Estimates, from a fitted model

Columns: ML-estimated phonon thermal conductivity [W/(m K)]; ML-estimated average volume per atom [Å³]
BiEuFe [P63/mmc, no. 194]: 2.11 25.7
BaK2Se2: 1.93 36.5
MnSnPd: 2.70 19.46
Ag2CdGeTe4: 0.66 31.0
CsCuInSe3: 0.93 30.0
Gd4MgPt: 1.70 27.6
La0.801Y0.089Fe4Sb12.02: 1.41 22.4
BaNa2Pb: 0.65 33.6